Estimates, from a fitted model

# ML-estimated energy gap [eV]; ML-estimated Debye temperature Θ_D [kelvins]; ML-estimated melting point [K]; ML-estimated highest Γ-point phonon frequency [cm⁻¹]; ML-estimated bulk modulus [GPa]
CsAlSnS4 3.15 190 1113 491 18.0
Co0.15Ru0.85As2 0.62 430 1432 327 153
FeSnSe2 0.58 200 1031 237 33.8
Ag2Te13Bi8 0.21 140 851 134 35.8
MnO6Sm2Zn 2.15 420 1833 649 174
LaMg3Cd3Sb5 0.37 220 1157 223 43.5
Tm0.4Eu0.6AsO4 3.51 390 1710 925 121
Ca0.25Sr0.75SnO3 4.32 520 2092 761 166